Machine-learning estimates, not calculations

[ML-r²SCAN] Ge in Fd-3m, Ga migration by the vacancy mechanism, diamond-cubic, on Ge's site, paired with a vacancy of Ge, charge +1: migration barrier = 1.07 eV
[surrogate HSE06] bixbyite scandia in Ia-3, no. 206, O-vacancy-assisted migration of O-site I, charge state +3: migration barrier = 2.34 eV
[ML-predicted HSE06] LiTaO3 in R3c, Al migration by the interstitial mechanism, rhombohedral, charge +1: migration barrier = 1.46 eV
[ML-estimated r²SCAN] zinc blende ZnTe in F-43m, no. 216, Te-vacancy-assisted migration of Te-site C, charge state -2: migration barrier = 2.13 eV
[ML-predicted HSE06] zircon-type ZrSiO4 in I41/amd, no. 141, Zn_{i} migration, charge state +2: migration barrier = 0.1 eV
[surrogate r²SCAN] monoclinic zirconium dioxide in P21/c, no. 14, Ge_{i} migration, charge state +2: migration barrier = 2.87 eV
[ML-predicted HSE06] Cu2O in Pn-3m, Pt migration by the interstitial mechanism, cuprite, charge +2: migration barrier = 1.1 eV
[ML-r²SCAN] MgO in Fm-3m, P migration by the vacancy mechanism, rock-salt, on O's site, paired with a vacancy of O, charge +1: migration barrier = 3.04 eV
[surrogate r²SCAN] zinc blende ZnSe in F-43m, no. 216, Se-vacancy-assisted migration of Se-site C, charge state -2: migration barrier = 2.28 eV
[ML-predicted r²SCAN] GeO2 in P42/mnm, Pd migration by the interstitial mechanism, rutile, charge +1: migration barrier = 0.36 eV
[estimated r²SCAN] 3C-silicon carbide in F-43m, no. 216, Hf_{i} migration, charge state +2: migration barrier = 1.78 eV
[ML-HSE06] monoclinic hafnia in P21/c, no. 14, Ru_{i} migration, charge state 0: migration barrier = 2.67 eV
[surrogate r²SCAN] β-silicon nitride in P63/m, no. 176, Ga_{i} migration, charge state -1: migration barrier = 0.22 eV
[ML-predicted r²SCAN] wurtzite beryllium oxide in P63mc, no. 186, S_{i} migration, charge state +2: migration barrier = 1.84 eV
[ML-r²SCAN] SiGe in F-43m, P migration by the interstitial mechanism, ordered zinc-blende, charge +3: migration barrier = 1.26 eV
[surrogate HSE06] GaAs in F-43m, W migration by the interstitial mechanism, zinc-blende, charge +2: migration barrier = 1.42 eV
[ML-r²SCAN] fcc gold in Fm-3m, no. 225, Au-vacancy-assisted migration of Au-site Cu: migration barrier = 0.58 eV